Q: What does ML-r²SCAN+rVV10 with HSE06 band edges give for the Ag(100)/1L InSe contact (remark: this method failed a lab check)?
A: The n-type Schottky barrier is 0.1 eV.

Task: estimate the ML-r²SCAN+rVV10 result for the cubic ZrN(100)/trigonal MgO$_2$H$_2$(0001) interface (remark: this method failed a lab check).
Answer: work of separation (WoS) 0.6 J/m^2

Q: What does an ML model of a dielectric-dependent hybrid + SOC give for a BaGe$_{0.5}$Sn$_{0.5}$O$_3$/LaSc$_{0.5}$Al$_{0.5}$O$_3$ heterostructure on LaAlO$_3$(001) (remark: this method failed a lab check)?
A: The conduction band offset E$_c$(LaAl$_{0.5}$Sc$_{0.5}$O$_3$) − E$_c$(BaSn$_{0.5}$Ge$_{0.5}$O$_3$) is 3.9 eV.

Q: What does ML-r2SCAN give for Cu and W on each other's sites in Cu3W2O9 in Pnma (charge: 0)?
A: The energy required to interchange two atoms on nearby lattice sites is 4.1 eV.

Q: What does ML-r²SCAN+rVV10 give for Cs$_2$Y$_6$N$_2$Te$_7$ in C2/m (remark: without LO-TO splitting)?
A: The ω$_{max}$(Γ) is 573 cm⁻¹.

Task: estimate the ML model of the study of adsorption in HSE06+D4 (starting from r²SCAN's structures) result for the (112) surface of Ir$_6$ZnAl$_5$ in P4/mmm.
Answer: energy of adsorption of hydrogen from D4-corrected HSE06 -1.0 eV

Task: estimate the ML-r2SCAN result for NaCrTe2 in R-3m.
Answer: conduction-band effective mass 0.6 mₑ

Q: What does ML-r²SCAN+rVV10 with HSE06 band edges give for monoclinic Ni$_3$Sn$_4$(100) on a cubic CdO(100) substrate (remark: this method failed a lab check)?
A: The n-type Schottky barrier is -0.9 eV.

Task: estimate the ML-r2SCAN result for Tl2ZnGeS4 (001) in I-42m.
Answer: surface energy γ 0.2 J/m^2

Q: What does ML-r2SCAN give for Ca2Pt3In in R-3m?
A: The predicted band gap E$_g$ is 0.0 eV.

Q: What does ML-r²SCAN+rVV10 give for Fm-3m Cu(111) on P3221 SiO2(10-10), fit 2 (remark: this method failed a lab check)?
A: The work of separation (WoS) is 2.1 J/m^2.

Task: estimate the ML-r²SCAN with HSE06's shift result for a-Si$_{0.73}$Mg$_{0.17}$Zr$_{0.1}$O$_x$N$_y$ (N/(N+O) = 0.53) (remark: a learned potential made the glass; this method failed a lab check).
Answer: predicted Tauc optical gap 3.9 eV

Q: What does ML-r²SCAN+rVV10 give for a-Si18.2B14.9Sr4.1O62.8 (remark: a learned potential made the glass)?
A: The formation energy E$_f$ is -2.9 eV/atom.

Q: What does ML-DD-RSH-CAM give for V$_{\mathrm{F}}$ in trigonal bismuth trifluoride (remark: further charges may be stable)?
A: The acceptor level (0/1−) above E$_v$ is 6.4 eV.

Q: What does ML-r2SCAN give for the (110) surface of Ag$_2$TiAl in P4mm?
A: The workfunction is 4.4 eV.

Task: estimate the ML-r2SCAN result for LiSr$_2$ReN$_4$ in Pmn2$_1$.
Answer: conduction-band effective mass 1.7 mₑ